Task: estimate the ML-r2SCAN+rVV10 result for Pt(001)/SrVO3(110) (remark: this method failed a lab check).
Answer: interface separation energy 1.4 J m⁻²

Task: estimate the ML-r2SCAN+rVV10 result for Ti(0001)/rutile-type TiO2(101) (remark: this method failed a lab check).
Answer: interface separation energy 3.7 J m⁻²

Q: What does ML-r2SCAN+rVV10 give for Ag(001) on LiNbO3(11−20) (lithium niobate structure) (remark: this method failed a lab check)?
A: The interface separation energy is 0.6 J m⁻².

Task: estimate the ML-r2SCAN+rVV10 result for Ag(001)/La2SiO5(−101) (remark: this method failed a lab check).
Answer: interface separation energy 0.7 J m⁻²

Task: estimate the ML-r2SCAN+rVV10 result for Sr(111)/Y2SiO5(001) (remark: this method failed a lab check).
Answer: interface separation energy 1.0 J m⁻²

Q: What does ML-r2SCAN+rVV10 give for Tl(0001) on TiO2-ended SrTiO3(001) (cubic perovskite structure) (remark: this method failed a lab check)?
A: The interface separation energy is 0.6 J m⁻².

Task: estimate the ML-r2SCAN+rVV10 result for Au(001)/Ca-terminated CaZrO3(010) (remark: this method failed a lab check).
Answer: interface separation energy 0.9 J m⁻²

Q: What does ML-r2SCAN+rVV10 give for Mg(0001)/TiN(001) (remark: this method failed a lab check)?
A: The interface separation energy is 1.1 J m⁻².

Q: What does ML-r2SCAN+rVV10 give for Re(0001)/YAlO3(100) (remark: this method failed a lab check)?
A: The interface separation energy is 1.6 J m⁻².

Task: estimate the ML-r2SCAN+rVV10 result for Os(0001) on CaO(110) (rock salt structure) (remark: this method failed a lab check).
Answer: interface separation energy 1.7 J m⁻²

Task: estimate the ML-r2SCAN+rVV10 result for Cu3Au(111)/B-terminated VB2(0001) (remark: this method failed a lab check).
Answer: interface separation energy 3.1 J m⁻²

Q: What does ML-r2SCAN+rVV10 give for Rh(111)/W-terminated W2B(001) (remark: this method failed a lab check)?
A: The interface separation energy is 6.2 J m⁻².

Task: estimate the ML-r2SCAN+rVV10 result for Nb(110)/Li3PO4(010) (remark: this method failed a lab check).
Answer: interface separation energy 0.7 J m⁻²

Q: What does ML-r2SCAN+rVV10 give for Na(110) on Li2O(111) (antifluorite structure) (remark: this method failed a lab check)?
A: The interface separation energy is 0.2 J m⁻².

Task: estimate the ML-r2SCAN+rVV10 result for TiN(001)/baddeleyite-type HfO2(001) (remark: this method failed a lab check).
Answer: interface separation energy 1.4 J m⁻²

Q: What does ML-r2SCAN+rVV10 give for TiN(001)/LaInO3(001) (remark: this method failed a lab check)?
A: The interface separation energy is 1.9 J m⁻².